Estimated by a model fitted to DFT

formula	method	remark	work of separation [J/m²]
Pm-3m ScAl3(111) on Pm-3m ScRh3(110)	ML-predicted r²SCAN+rVV10	-	4.47
Ti2GaN(10-10) (P6_3/mmc)/Bi(0001) (R-3m)	ML-predicted r²SCAN+rVV10	-	1.04
HfTe2(0001) (P-3m1)/NaYS2(10-11) (R-3m)	ML-predicted r²SCAN+rVV10	this method failed a lab check: work of separation	0.26
Sr2Ta2O7(010) (Cmcm)/MgAl2O4(100) (Fd-3m)	ML-predicted r²SCAN+rVV10	-	1.08